Estimates for ideal, clean interfaces

ZnSiAs2(100) with a TiAl3(001) overlayer; ML-r²SCAN+rVV10 (remark: this method failed a lab check: work of separation); W_sep 2 J m⁻²
Sc5Si3(0001) with a Ta(111) overlayer; ML-r²SCAN+rVV10; W_sep 4.09 J m⁻²